Surrogate-model predictions

According to surrogate r2SCAN+rVV10, a hexagonal Ru(10-10)/orthorhombic LaAsTe(001) junction (remark: this method failed a lab check: work of separation) has an interface separation energy of 2.27 J m-2. According to surrogate r2SCAN+rVV10, a tetragonal In(110)/rhombohedral TlBiTe₂(10-14) junction (remark: this method failed a lab check: work of separation) has an interface separation energy of 0.63 J m-2. According to surrogate r2SCAN+rVV10, a tetragonal YSi₂(001)/rhombohedral Sr₃P₂O₈(0001) junction (remark: this method failed a lab check: work of separation) has an interface separation energy of 0.43 J m-2. At the surrogate r2SCAN+rVV10 level, a tetragonal CoSn₂(101)/cubic SrS(100) junction (remark: this method failed a lab check: work of separation) shows an interface separation energy of 0.46 J m-2. At the surrogate r2SCAN+rVV10 level, P63/mmc NbSe2(0001) on R-3m RbDyO2(0001) (remark: this method failed a lab check: work of separation) shows an interface separation energy of 0.48 J m-2. At the surrogate r2SCAN+rVV10 level, an orthorhombic Pt₂Ge₃(100)/rhombohedral B₆As(01-12) junction (remark: this method failed a lab check: work of separation) shows an interface separation energy of 2.63 J m-2. According to surrogate r2SCAN+rVV10, a hexagonal ZrB₂(10-11)/hexagonal TaSi₂(10-11) junction has an interface separation energy of 3.52 J m-2. At the surrogate r2SCAN+rVV10 level, P21/m ZrTe3(10-1) on Pm-3m MgPd(111) shows an interface separation energy of 1.77 J m-2. At the surrogate r2SCAN+rVV10 level, a tetragonal Sr₂TiO₄(110)/cubic LiZnP(110) junction shows an interface separation energy of 0.76 J m-2. According to surrogate r2SCAN+rVV10, a cubic AuZn(110)/rhombohedral Bi(01-12) junction has an interface separation energy of 1.21 J m-2. At the surrogate r2SCAN+rVV10 level, an orthorhombic Ni₂Ge(101)/tetragonal ThCl₄(100) junction (remark: this method failed a lab check: work of separation) shows an interface separation energy of 0.35 J m-2. At the surrogate r2SCAN+rVV10 level, a tetragonal BaNb₄O₆(001)/hexagonal PtSn(10-10) junction shows an interface separation energy of 1.14 J m-2. According to surrogate r2SCAN+rVV10, a trigonal TiSe₂(0001)/cubic YSe(100) junction has an interface separation energy of 1.37 J m-2. According to surrogate r2SCAN+rVV10, Fd-3m YIr2(111) on Fm-3m PbF2(111) (remark: this method failed a lab check: work of separation) has an interface separation energy of 1.8 J m-2. At the surrogate r2SCAN+rVV10 level, a cubic BaMoO₃(100)/cubic ErAs(100) junction shows an interface separation energy of 2.5 J m-2. According to surrogate r2SCAN+rVV10, a tetragonal W₂B(101)/hexagonal SrIn₂P₂(0001) junction (remark: this method failed a lab check: work of separation) has an interface separation energy of 2.53 J m-2.